Ca3In2O6 in I4/mmm | ML-r2SCAN | mean linear thermal expansion at 300 K: 13.2 ppm/K